ML-r²SCAN predicts that orthorhombic K18Li4Ti6Ir6O41 [Fmm2] (temperature: 300) has an average lattice thermal conductivity κL at 300 K without isotope scattering (Boltzmann transport equation, r2SCAN) of 1.27 W/mK.
ML-r2SCAN+rVV10 predicts that Ag2MgSiTe3S [P21/c] (at 300 K) has a phonon thermal conductivity of the isotopically pure crystal of 0.52 W/mK.
ML-r2SCAN+U gives RaMn(SeO4)2 [R-3] (at 300 K) a phonon thermal conductivity of the isotopically pure crystal of 1.72 W/mK.
ML-r2SCAN+rVV10 gives triclinic Be2AlP5 (beryllium aluminum phosphide) [P-1] (temperature: 300) an average lattice thermal conductivity κL at 300 K without isotope scattering (Boltzmann transport equation, r2SCAN) of 37 W/mK.
ML-r2SCAN+rVV10 predicts that trigonal Bi4MgS7 (bismuth magnesium sulfide) [P-3m1] has an average lattice thermal conductivity κL at 300 K without isotope scattering (Boltzmann transport equation, r2SCAN) of 2.06 W/mK.
ML-r²SCAN gives AgYScSbO6 [Pc] an average lattice thermal conductivity κL at 300 K without isotope scattering (Boltzmann transport equation, r2SCAN) of 2.48 W/mK.
ML-r2SCAN+rVV10 predicts that cubic Ba4SiSb4 [P-43n] has an average lattice thermal conductivity κL at 300 K without isotope scattering (Boltzmann transport equation, r2SCAN) of 1.33 W/mK.
ML-r²SCAN gives AgCuGaF6 [C2/c] (at 300 K) a phonon thermal conductivity of the isotopically pure crystal of 1.22 W/mK.
ML-r2SCAN+rVV10 predicts that tetragonal BeTiN2 (beryllium titanium nitride) [I-42d] (temperature: 300) has an average lattice thermal conductivity κL at 300 K without isotope scattering (Boltzmann transport equation, r2SCAN) of 49 W/mK.
ML-r²SCAN gives La14Y2MoW7O48 [P-1] (at 300 K) a phonon thermal conductivity of the isotopically pure crystal of 2.10 W/mK.
ML-r2SCAN+U gives La2NiFeS6 [P2] (at 300 K) a phonon thermal conductivity of the isotopically pure crystal of 1.80 W/mK.
ML-r²SCAN predicts that orthorhombic Sr5MnFe4O10 (strontium manganese iron oxide) [Fmmm] (at 300 K) has a phonon thermal conductivity of the isotopically pure crystal of 3.8 W/mK.